crystal & method & areal energy density of the interface [J m-2] \\
\hline
Hf$_2$Au/ZnS(110) Schottky junction & ML-r2SCAN meta-GGA & -0.02 \\